Estimates, from a fitted model

Columns: ML-estimated Poisson's ratio; ML-estimated enthalpy of formation [eV/atom]; ML-estimated volume modulus [GPa]; ML-estimated Debye temperature θ_D [kelvin]; ML-estimated average volume per atom [Å³]
ZnSi$_{1.98}$As$_{0.02}$ is 0.25 -0.02 78 453 18.50
V0.61Pd0.39 is 0.35 -0.19 190 354 14.11
Hf$_{0.94}$Zr$_{0.06}$Si is 0.22 -0.87 160 420 17.06
Au1 C4 Si1 Ti6 is 0.24 -0.88 190 586 12.22
Ni3 Pr2 Rh1 is 0.36 -0.43 110 232 17.03
rubidium disilicate (No. 37) is 0.25 -2.87 44 360 16.93
HfCoSi2 is 0.25 -0.71 170 464 14.15
Al1 C4 Sc6 Si1 is 0.20 -0.79 120 639 14.92